Surrogate-model predictions for possibly hypothetical materials (not calculations)

We ran ML-r2SCAN+rVV10 with HSE06 band edges on In(101)/MgGeAs$_2$(110) (remark: this method failed a lab check) and found that its E$_c$ − E$_F$ at the interface is 0.78 eV.
When Al(100)/AgLaOS(001) is calculated with ML-r2SCAN+rVV10 with HSE06 band edges (remark: this method failed a lab check), the E$_c$ − E$_F$ at the interface is 1.52 eV.
We ran ML-r2SCAN+rVV10 with HSE06 band edges on Gd$_2$BiO$_2$(001)/Rb$_3$AuO(110) (remark: this method failed a lab check; 4f levels left out) and found that its E$_c$ − E$_F$ at the interface is 0.31 eV.
We ran ML-r2SCAN+rVV10 with HSE06 band edges on LaNi$_2$(111)/AlF$_3$(01$\bar{1}$2) (remark: this method failed a lab check) and found that its E$_c$ − E$_F$ at the interface is 2.47 eV.
We ran ML-r2SCAN+rVV10 with HSE06 band edges on Ti$_2$AlC(0001)/AlPO$_4$(0001), fit 3 (remark: this method failed a lab check) and found that its E$_c$ − E$_F$ at the interface is 2.08 eV.
When Fe(110)/GaS(0001) is calculated with ML-r2SCAN+rVV10 with HSE06 band edges (remark: this method failed a lab check), the E$_c$ − E$_F$ at the interface is 0.70 eV.
We ran ML-r2SCAN+rVV10 with HSE06 band edges on YB$_6$(111)/PbZrO$_3$(011) (remark: this method failed a lab check) and found that its E$_c$ − E$_F$ at the interface is 0.82 eV.
We ran ML-r2SCAN+rVV10 with HSE06 band edges on P63/mmc Mg(10-10) on R-3m B6P(01-12) (remark: this method failed a lab check) and found that its E$_c$ − E$_F$ at the interface is 1.17 eV.
We ran ML-r2SCAN+rVV10 with HSE06 band edges on Ti$_3$SiC$_2$(0001)/K$_2$S(111) (remark: this method failed a lab check) and found that its E$_c$ − E$_F$ at the interface is 0.12 eV.
We ran ML-r2SCAN+rVV10 with HSE06 band edges on FeRh(110)/AlGaN$_2$(010) [wurtzite (10-10)], fit 2 (remark: this method failed a lab check) and found that its E$_c$ − E$_F$ at the interface is 2.21 eV.
We ran ML-r2SCAN+rVV10 with HSE06 band edges on Cu(111)/CsBr(110) (remark: this method failed a lab check) and found that its E$_c$ − E$_F$ at the interface is 2.47 eV.
When TiN(100)/CdCl$_2$(0001) is calculated with ML-r2SCAN+rVV10 with HSE06 band edges (remark: this method failed a lab check), the E$_c$ − E$_F$ at the interface is -0.01 eV.
When WC(10$\bar{1}$0)/Bi$_2$O$_3$(010) is calculated with ML-r2SCAN+rVV10 with HSE06 band edges (remark: this method failed a lab check), the E$_c$ − E$_F$ at the interface is 1.32 eV.
When P63/mmc Hf(0001) on P2/c NiWO4(120) is calculated with ML-r2SCAN+rVV10 with HSE06 band edges (remark: this method failed a lab check), the E$_c$ − E$_F$ at the interface is 0.53 eV.
We ran ML-r2SCAN+rVV10 with HSE06 band edges on P6/mmm YGa2(0001) on P63/mmc CuScO2(11-20) (remark: this method failed a lab check) and found that its E$_c$ − E$_F$ at the interface is 1.14 eV.
When PdCu$_3$(100)/Li$_2$O(111), fit 2 is calculated with ML-r2SCAN+rVV10 with HSE06 band edges (remark: this method failed a lab check), the E$_c$ − E$_F$ at the interface is 4.27 eV.